About these data: all values are estimated by a machine-learned model of the named method and are neither calculated nor measured. Some random noise has been added.

With the estimated HSE functional, the E_bind (positive if bound) for neutral pair from neutral constituents for a complex of N at an interstitial site and a Ta atom occupying a Si lattice site in zinc blende Si0.5Ge0.5 (F-43m, no. 216, ordered alloy structure) works out to 2.5 eV.
The pairing energy (neutral pair from neutral constituents, positive means attraction) for the Li-Y pair (Li(Si)–Y(Ge)) in zinc-blende SiGe (alloy with ordered site occupancy), according to estimated HSE, is about 3.20 eV.
What does estimated HSE give for the binding energy (isolated defects minus complex) for neutral pair from neutral constituents of a Na$_{\mathrm{Si}}$-Fe$_{\mathrm{i}}$ pair in zinc blende Si$_{0.5}$Ge$_{0.5}$ (F-43m, atomically ordered alloy)? 2.05 eV.
Based on estimated HSE, the complex binding energy (> 0 is attractive) for neutral pair from neutral constituents for the oxygen-zirconium pair (O_i–Zr_i) in Ge (germanium) is estimated at 1.4 eV.
The E_b (neutral pair from neutral constituents, > 0 is attractive) that estimated HSE assigns to a V_{Si}-Co_{Si} pair in zinc-blende SiGe (alloy in an ordered configuration) is 0.69 eV.
Based on estimated HSE, the complex binding energy (neutral defects, isolated defects minus complex) for C in an interstitial position paired with a substitutional Br atom (C_{i}–Br_{Si}) in Si is estimated at 1.49 eV.
